Estimates for ideal, clean interfaces

| Formula | Method | Remark | Interfacial work of separation [J/m^2] |
|---|---|---|---|
| P6/mmm YGa2(0001) on I4/mcm Ta2Si(112) | estimated r²SCAN+rVV10 | - | 3.04 |
| MnPd (110)/La2BiO2 (101) interface | estimated r²SCAN+rVV10 | - | 1.74 |
| P63/mmc V2AlC(0001) on P4/mmm NbIr(100) | estimated r²SCAN+rVV10 | - | 5.64 |
| Cu2ZnGeS4 (001)/ZnAl2Te4 (100) interface | estimated r²SCAN+rVV10 | - | 0.28 |
| NaBr (100)/InTaO4 (110) interface | estimated r²SCAN+rVV10 | - | 0.39 |
| Bi4Se3 (0001)/LaPd3 (111) interface | estimated r²SCAN+rVV10 | - | 1.39 |
| P4/mmm CoPt(001) on Pnma NaMgF3(010) | estimated r²SCAN+rVV10 | this method failed a lab check: work of separation | 0.83 |
| Rh2P (100)/LiC (011) interface | estimated r²SCAN+rVV10 | this method failed a lab check: work of separation | 2.44 |
| Im-3m Na(100) on P63/mmc Zr3Al3C5(0001) | estimated r²SCAN+rVV10 | - | 1.04 |
| LaMg (110)/Nb2Se3 (10-1) interface | estimated r²SCAN+rVV10 | - | 1.71 |
| TiRu (110)/KI (100) interface | estimated r²SCAN+rVV10 | this method failed a lab check: work of separation | 0.58 |
| Sr2Si (001)/YTaO4 (001) interface | estimated r²SCAN+rVV10 | - | 0.98 |
| Pt6Si5 (001)/Ni2Si (100) interface | estimated r²SCAN+rVV10 | - | 3.39 |
| P63/mmc Tc(0001) on F-43m AgI(110) | estimated r²SCAN+rVV10 | this method failed a lab check: work of separation | 1.2 |
| AlSb (110)/cubic ZnS (110) interface | estimated r²SCAN+rVV10 | - | 0.47 |
| CaAg (010)/LaBr3 (10-10) interface | estimated r²SCAN+rVV10 | this method failed a lab check: work of separation | 0.59 |